Machine-learning estimates, not calculations

Cmcm SrSn(001) on P-3m1 AgScSe2(10-10)
functional: ML-estimated r²SCAN+rVV10
remark: this method failed a lab check: work of separation
ideal work of separation: 1 J/m²

tetragonal TaO2(110)/monoclinic ZnWO4(110)
functional: ML-estimated r²SCAN+rVV10
remark: this method failed a lab check: work of separation
ideal work of separation: 2 J/m²